rhombohedral VTa2Te2O4 [R3m] by ML-r2SCAN+rVV10 → Drude plasma energy (maximum over directions) 2.99 eV
orthorhombic AuPa2As3 [Pmm2] by ML-r2SCAN+rVV10 → Drude plasma energy (maximum over directions) 2.08 eV
rhombohedral Co2Ru7Mg3 [R-3m] by ML-r2SCAN meta-GGA → Drude plasma energy (maximum over directions) 4.45 eV
ScMoSi3 [Imm2] by ML-r2SCAN meta-GGA → Drude plasma energy (maximum over directions) 3.87 eV
S3Ni2Ru4 [C2/m] by ML-r2SCAN meta-GGA → Drude plasma energy (maximum over directions) 3.30 eV
monoclinic Pt2Co3Fe [P2/c] by ML-r2SCAN meta-GGA → Drude plasma energy (maximum over directions) 5.73 eV
orthorhombic Ag3PdLa4 [Pmm2] by ML-r2SCAN meta-GGA → Drude plasma energy (maximum over directions) 3.68 eV
tetragonal Sc2NiP4Pd14 [P4/mmm] by ML-r2SCAN meta-GGA → Drude plasma energy (maximum over directions) 3.34 eV
hexagonal Ca2Pt3Y [P63/mmc] by ML-r2SCAN meta-GGA → Drude plasma energy (maximum over directions) 3.80 eV
orthorhombic InY2Ca6 [Immm] by ML-r2SCAN meta-GGA → Drude plasma energy (maximum over directions) 1.89 eV
hexagonal Ru4Ga3In9Y8 [P63/mmc] by ML-r2SCAN meta-GGA → Drude plasma energy (maximum over directions) 2.31 eV
IrTe [P6/mmm] by ML-r2SCAN meta-GGA → Drude plasma energy (maximum over directions) 7.15 eV